Rough figures, taken from calculations and perturbed at random

crystal & space group & case & theory & remark & result \\
\hline
4H-SiC & - & Mg_Si–O_C complex & approximate hybrid DFT (HSE06) & - & acceptor ionization energy (0/−) 3.01 eV \\
sapphire (Al2O3) & - & C_O–Mg_Al complex & approximate hybrid DFT (HSE06) & - & complex binding energy (isolated defects minus complex) for (C_O-Mg_Al)^{2+} from C_O^{3+} + Mg_Al^{-} 1.41 eV \\
α-quartz SiO2 & P3221 & Al on Si's site next to F on O's site & approximate hybrid DFT (HSE06) & - & (+/0) defect level above the top of the valence band 0.09 eV \\
monoclinic HfO2 & P21/c, No. 14 & Ti_Hf–V_Hf complex & approximate hybrid DFT (HSE06) & some electrons of Ti_Hf–v_Hf(-5) may be the host's own; Ti_Hf–v_Hf(-5) may not be converged; Ti_Hf–v_Hf can rearrange into a lower defect; v_Hf(-4) may not be converged & complex binding energy (isolated defects minus complex) for (Ti_Hf-V_Hf)^{5-} from Ti_Hf^{-} + V_Hf^{4-} -0.38 eV \\